# Predictions of a model fitted to DFT for materials that may not exist

Ba2Mg2In8Ag3Rh (space group P-62m, No. 189) / ML-r2SCAN meta-GGA / plasma frequency: 3.99 eV
Tb3Mg3Ti2Rh6 (space group Amm2) / ML-r2SCAN meta-GGA / plasma frequency: 2.80 eV
Li3Ag2F4 (space group P3m1, No. 156) / ML-r2SCAN, from the Fermi surface / mean plasma frequency: 3.33 eV
SrRhAgAs (space group Cm, No. 8) / ML-r2SCAN meta-GGA / plasma frequency: 3.64 eV
Ca10Ti5Rh2Au4O3 (space group Cmc21) / ML-r2SCAN meta-GGA / plasma frequency: 1.59 eV
Mg2ZnAl3 (space group I4/mcm, No. 140) / ML-r2SCAN meta-GGA / plasma frequency: 6.83 eV
ScZrAs2 (space group R-3m, No. 166) / ML-r2SCAN meta-GGA / plasma frequency: 4.81 eV
Cs2Rb2YHf (space group P-3, No. 147) / ML-r2SCAN meta-GGA / plasma frequency: 1.73 eV
Sc5RuCu4 (space group P4/mmm, No. 123) / ML-r2SCAN meta-GGA / plasma frequency: 4.78 eV
HfAlRu2 (space group P4/mmm, No. 123) / ML-r2SCAN meta-GGA / plasma frequency: 5.45 eV
YTi2Si6 (space group P6/mmm, No. 191) / ML-r2SCAN meta-GGA / plasma frequency: 4.23 eV
La2Zr4Cr2Cu2Ni19 (space group I4mm, No. 107) / ML-r2SCAN meta-GGA / plasma frequency: 1.97 eV
La2ScZn6 (space group P6/mmm, No. 191) / ML-r2SCAN meta-GGA / plasma frequency: 3.99 eV
SrNiHfS3 (space group P21/m, No. 11) / ML-r2SCAN meta-GGA / plasma frequency: 0.80 eV
ZrNiIn5 (space group P4/mmm, No. 123) / ML-r2SCAN meta-GGA / plasma frequency: 4.91 eV
Ca4Y2Zn2AsS7 (space group P2/m) / ML-r2SCAN meta-GGA / plasma frequency: 2.37 eV